Output of a DFT surrogate for possibly hypothetical materials

crystal	space group	case	method	remark	result
C19H16FN3O	P-1	(100) surface	ML-r²SCAN+rVV10	-	ionization potential 5.27 eV
TiTa$_{2}$W$_{3}$Fe$_{4}$	R$\bar{3}$m	-	ML-r²SCAN	-	modulus of rigidity (G) 103 GPa
NiSi$_{2}$ (111) (fluorite type)–Ag (111) interface	-	-	ML-r²SCAN+rVV10	this method failed a lab check	work of separation 2.01 J m⁻²
HfPt$_{3}$/InAlAs$_{2}$ (001) Schottky contact	-	-	ML-r²SCAN with HSE06 band edges	this method failed a lab check	n-type barrier height 0.64 eV
ZnGaAlAs2S	P3m1	at 300 K	ML-r²SCAN	-	κ$_{L}$ (isotopically pure) 18.8 W m-1 K-1
TaNi$_{6}$Po$_{3}$PtSe$_{8}$	P1	-	ML-r²SCAN+rVV10	-	estimated band gap 0.00 eV
zinc tetracyanoborate	P-3m1	-	ML-r²SCAN	-	CBM effective mass 2.8 m_0
Na$_{2}$CrCl$_{4}$	P2$_{1}$/c	-	ML-r²SCAN+U+rVV10	-	effective mass of a hole (m*$_{h}$) 11.0 m_0
Mg$_{2}$ZrN$_{2}$	P$\bar{3}$m1	-	ML-optB86b-vdW	-	estimated band gap 0.00 eV
GeSbSe	P222$_{1}$	-	ML-r²SCAN	-	modulus of rigidity (G) 11.7 GPa
LiTaGe$_{3}$Rh$_{3}$Au$_{2}$	Cc	-	ML-r²SCAN	-	B$_{0}$ 155 GPa
In$_{0.3125}$Ga$_{0.6875}$As$_{0.3125}$Sb$_{0.6875}$/AlAs$_{0.4375}$Sb$_{0.5625}$ heterojunction, coherently strained to (001)-oriented GaSb	-	-	ML-HSE06 + SOC	this method failed a lab check	valence band discontinuity ΔE$_{v}$ (positive if higher in In$_{0.3125}$Ga$_{0.6875}$As$_{0.3125}$Sb$_{0.6875}$) 0.46 eV
Fm-3m Pt(100) on R3m InGaZnO4(11-20)	-	-	ML-r²SCAN+rVV10	this method failed a lab check	work of separation 1.71 J m⁻²
cubic ZnS (110) covered by AlAs (111)B	-	-	ML-r²SCAN+rVV10 with HSE06 band edges	-	valence band discontinuity ΔE$_{v}$ (positive if higher in AlAs) 0.88 eV
Lu$_{2}$Sn$_{2}$O$_{7}$ (lutetium stannate)	Fd$\bar{3}$m	-	ML-HSE	without LO-TO splitting	highest Γ-point phonon frequency 783 cm⁻¹
Sn (tin)	P6$_{3}$/mmc	dilute Al impurity	ML-r²SCAN	-	solution enthalpy referenced to the pure solute element 0.47 eV